Within ML-r2SCAN+rVV10, Pt(111) on IrSi(011) (MnP structure) (remark: this method failed a lab check) is found to have a work of separation of 3.79 J/m².
a film of Cu(111) on Ta2C(01−11) was studied in ML-r2SCAN+rVV10 (remark: this method failed a lab check), where its work of separation equals 3.41 J/m².
a film of Re(0001) on B-terminated ScB2(11−21) was studied in ML-r2SCAN+rVV10 (remark: this method failed a lab check), where its work of separation equals 5.08 J/m².
a film of Pt(001) on WSi2(110) was studied in ML-r2SCAN+rVV10 (remark: this method failed a lab check), where its work of separation equals 5.00 J/m².